# Estimates from a network trained on simulations for known or invented materials (not first-principles results)

formula; functional; remark; result
DyCl3(001) (Cmcm) on a MnPS3(001) (C2/m) substrate; ML-r²SCAN+rVV10 with HSE06 band edges; 4f levels left out; valence band lineup (DyCl3 measured from MnPS3) -1.9 eV
Pnnm CuSe2(010) on P-4m2 InGaP2(112) [zincblende (110)]; ML-r²SCAN+rVV10; this method failed a lab check; interface separation energy 0.7 J/m2